Approximate values from a learned model (not first-principles results):

[ML-r²SCAN+rVV10 shifted to the HSE06 gap] monoclinic Ag₃TaSe₂S₂ (#5): direct-transition absorption onset at α = 1 × 10⁴ cm⁻¹ = 2.89 eV
[ML-r2SCAN meta-GGA] cubic Mn₂CrPt (#216): spectral reflectance R(λ) at 450 nm = 46.9 %
[ML-r2SCAN meta-GGA] monoclinic Hf₅AlGa₄Cu₁₂ (#12): ratio of bulk modulus to shear modulus = 2.00
[ML-r²SCAN shifted to the HSE06 gap] tetragonal Fr₂PuO₄ (#139): n_o(589 nm) = 2.10
[ML-r2SCAN meta-GGA] rhombohedral Co₆PtAl (#166): formation energy per atom including spin-orbit coupling = -0.14 eV per atom
[ML-r2SCAN meta-GGA] HfNiAs (Pnma): root-mean-square Fermi velocity = 3.31 ×10⁵ m/s
[ML-r2SCAN meta-GGA] orthorhombic Ba₃Rh₂In₂ (#57): interband contribution to ε_2 at 0.5 eV = 51
[ML-r2SCAN meta-GGA] orthorhombic TiVC (#62): real part of the dielectric constant at a wavelength of 633 nm = 4.2
[ML-r2SCAN meta-GGA] tetragonal Sr₂Pt₄Pd₃Si (#115): spectral reflectance R(λ) at 633 nm = 57.6 %
[ML-r2SCAN meta-GGA] CrCo3 (P4/mmm), (110) surface: isotropic surface stress f (tensile positive) = 0.76 N/m
[ML-r²SCAN + SOC] monoclinic BOH (#11): valence-band spin-splitting coefficient α = 0.0000 eV Å
[ML-r2SCAN meta-GGA] rhombohedral CuZr₂(AsO₄)₃ (#167): predicted band-gap deformation potential dE_g/d ln V = 2.85 eV
[ML-r²SCAN+rVV10] tetragonal LiVZnSnTe₄ (#82): Debye temperature = 155 K
[ML-r2SCAN meta-GGA] rhombohedral NaSbO₃ (sodium metaantimonate) (#148), at 300 K: κ_L,c = 3.39 W m⁻¹ K⁻¹
[ML-r2SCAN meta-GGA] orthorhombic Ba₄Au₃Ge (#25): V/N = 33.9 Å3/atom
[ML-r2SCAN meta-GGA] triclinic Fr₃K₂Rb₅S₅ (#1): elastic anisotropy index Aᵁ = 0.73